According to ML-HSE06, the (100) surface plane of Nd$_2$MoO$_6$ (C2/c, no. 15) (from the bulk band edges) (remark: 4f levels left out) has a valence band maximum below the vacuum level of 6.36 eV.